# Surrogate-model predictions for real and hypothetical materials (not calculations)

R-3m RbNdS2(0001) on R-3m MgAl2Se4(0001)
functional: ML-r2SCAN+rVV10 with HSE06 band edges
remark: 4f levels left out
valence offset (film less substrate): 1.64 eV

Ti₇Al₇Co₁₆ (I4/mmm)
functional: ML-r²SCAN
bulk modulus: 179 GPa

1L arsenene in contact with MoSi₂(110)
functional: ML-r2SCAN+rVV10 with HSE06 band edges
remark: this method failed a lab check
electron barrier: 0.70 eV

1L MoSi₂N₄ in contact with TaC(100)
functional: ML-r2SCAN+rVV10 with HSE06 band edges
remark: this method failed a lab check
electron barrier: 0.01 eV